These notes report only estimates from a machine-learned model of what the named methods would give, not calculations or measurements. Some random noise has been added.

Q: What is the surrogate r²SCAN dopant segregation energy (best interface site relative to the semiconductor interior, negative if the interface is preferred) for the GdSi2 (ThSi2 type)/Ge (111) heterointerface hosting one N atom in place of a host Ge atom (remark: an idealized interface)? A: -3.95 eV.
The table lists the surrogate r²SCAN minimum segregation energy (interface minus semiconductor interior, at the most favourable site) for the Lu3Si5 (AlB2 type with ordered vacancies)/Si (111) interface with an interstitial Sc atom (remark: an idealized interface) as about -0.4 eV.
The surrogate r²SCAN value of the segregation energy (energy change on moving the dopant from inside the semiconductor to its most stable interface site) for an interface between Ca0.8Ge0.2O1.2 and SiGe (001) containing the F interstitial (remark: an idealized interface; a learned potential made the glass) is -1.74 eV.
Our surrogate r²SCAN estimate of the segregation energy (negative when the best interface site is more stable than a site inside the semiconductor) for the Na interstitial at the boundary between Si (110) and a film of Y (hcp) (remark: an idealized interface) is -3.19 eV.
Our surrogate r²SCAN estimate of the dopant segregation energy for substitutional Ga on the Si site at the interface of Si (110) with an overlayer of TaC (rock salt) (remark: an idealized interface) is -0.93 eV.
Note that the surrogate r²SCAN interface segregation energy (referenced to the dopant inside the semiconductor, negative if the best interface site attracts it) for Cr at an interstitial site at an interface site in the PdSi/Si (110) stack (remark: an idealized interface) is -1.3 eV.
In the case of the Cu interstitial at the boundary between SiGe (001) and a film of TiNi2Ga (relaxed from COD 1522461) (remark: an idealized interface), the interface segregation energy (referenced to the dopant inside the semiconductor, negative if the best interface site attracts it) from surrogate r²SCAN is about -1.7 eV.
The segregation energy per atom (most stable interface position minus a position inside the semiconductor) obtained with surrogate r²SCAN for substitutional Ge on the Si site at the Sn0.6Zn0.4O1.6/Si (001) interface (remark: an idealized interface; a learned potential made the glass) is -0.1 eV.
We consider the N interstitial at an interface site in the AlO1.29N0.14/Si (001) stack (remark: an idealized interface; a learned potential made the glass), for which the surrogate r²SCAN best-site segregation energy is -1.8 eV.
For a system consisting of substitutional Sb on the Ge site at the interface of Ge (001) with an overlayer of TiO2 (remark: an idealized interface; a learned potential made the glass), the surrogate r²SCAN energy of segregation (dopant at the optimal interface site minus dopant in the semiconductor) is -0.2 eV.
We report the surrogate r²SCAN interface segregation energy (referenced to the dopant inside the semiconductor, negative if the best interface site attracts it) for interstitial H at the interface of Si (001) with an overlayer of WNi4 (remark: an idealized interface) as about -1.2 eV.
With the surrogate r²SCAN functional, the segregation energy per dopant atom for substitutional S at the NiSb/Si (001) interface (remark: an idealized interface) works out to -1.9 eV.
The short answer is that the surrogate r²SCAN segregation energy for Mo at an interstitial site at an interface site in the Sb (arsenic type)/Si (001) stack (remark: an idealized interface) is -1.0 eV.
